amorphous Y–Ta–P–Ga–O (16 at.% Y, 9.9 at.% Ta, 5.1 at.% P, 3.1 at.% Ga and 66 at.% O) / ML-r²SCAN (remark: a learned potential made the glass) / static dielectric constant 15.4